Values estimated by a neural network (not calculations):

We ran ML-r2SCAN+rVV10 on In3SbTe3 (space group Cm) and found that its cohesive energy is 2.93 eV/atom.
We ran ML-r2SCAN meta-GGA on RbTlO2 (space group R-3m) and found that its r2SCAN gap without the coupling is 1.29 eV.